compound; space group; case; method; remark; donor level (+/0) above E_v [eV]
AgCd₂AlO₄; I-42m; In_Cd center; ML-DD-RSH-CAM; further charges may be stable; 2.18
CaCu₂S₂; P-3m1; Br_S center; ML-HSE06; further charges may be stable; 2.41
Mg(CN)₂; P-43m; V_N center; ML-r²SCAN with HSE06 band edges; further charges may be stable; 3.76
Mg₄Te₃Se; P-43m; Seᵢ center; ML-r²SCAN+rVV10 with HSE06 band edges; further charges may be stable; 0.48
Cd₂SnGeP₄; I-4; Sb_Ge center; ML-r²SCAN with HSE06 band edges; further charges may be stable; 1.34
Cs₃CaB₃S₇; P3m1; Sᵢ center; ML-DD-RSH-CAM; further charges may be stable; 1.02
Ga5Te6Se4; P-1; F on Te's site; ML-r²SCAN+rVV10 with HSE06 band edges; further charges may be stable; 0.65
MgMn7GaP8O32; P21; O vacancy; ML-DD-RSH-CAM; further charges may be stable; 2.35
SrAl₂O(BO₃)₂; R32; Si_Al center; ML-r²SCAN with HSE06 band edges; further charges may be stable; 5.19
SnTiO₄; F-43m; V_Ti center; ML-r²SCAN with HSE06 band edges; further charges may be stable; 2.14
RbH; Fm-3m; Ca_Rb center; ML-HSE06; further charges may be stable; 3.87
GeTe; R3m; F_Te center; ML-DD-RSH-CAM; further charges may be stable; 0.45
BaPt₂Se₃; P4₁2₁2; Se_Ba center; ML-r²SCAN+rVV10 with HSE06 band edges; further charges may be stable; 0.15
Sc₂InS₄; C2; Na_S center; ML-HSE06; further charges may be stable; 1.54
Cs₃Na₃I₂O₂; Pm-3m; V_I center; ML-r²SCAN+rVV10 with HSE06 band edges; further charges may be stable; 1.85
Y₃Ag₃Bi₄; I-43d; Agᵢ center; ML-HSE06; further charges may be stable; 0.69